Output of a DFT surrogate

Calculations on I4/mcm W5Si3(110) on R-3m Bi4Se3(0001), fit 2 with ML-r²SCAN+rVV10 (remark: this method failed a lab check) yield a work per unit area to separate the interface into two free surfaces of 1.83 J m-2.
Calculations on Mg0.125Zn0.875O/Al0.5Ga0.5N on In0.125Ga0.875N(0001) with ML-HSE06 + SOC (remark: this method failed a lab check) yield a conduction band offset of Al$_{0.5}$Ga$_{0.5}$N with respect to Mg$_{0.125}$Zn$_{0.875}$O of 0.72 eV.
With ML-r²SCAN+rVV10, we obtain for orthorhombic BaCa$_2$Po$_3$ [Immm, orthorhombic] a CBM effective mass of 0.38 m₀.
With ML-r²SCAN with hybrid band edges, after melting in r²SCAN, we obtain for the a-Al$_2$O$_3$/InGaAs$_2$ insulator-semiconductor interface (remark: this method failed a lab check) an electron tunneling barrier of 3.04 eV.
With ML-r²SCAN+rVV10, we obtain for a Fe (100) contact to SnS$_2$ monolayer a work per unit area to rigidly separate the interface of 6.15 J m-2.
Calculations on Te$_{36}$Se$_{33}$Si$_{21}$S$_{10}$ glass with ML-r²SCAN+rVV10 (remark: a learned potential made the glass) yield a dens. of 4.08 g/cc.
With an ML model of a learned potential, we obtain for Si$_{0.69}$Al$_{0.31}$O$_{1.34}$N$_{0.34}$ glass a dens. of 2.57 g/cc.
With ML-r²SCAN+rVV10, we obtain for InNbMoO7 [P-3] a hole effective mass of 5.5 m₀.